compound	symmetry	theory	high-frequency relative permittivity
orthorhombic La2GdHfO5N	No. 36	ML-r2SCAN	4.75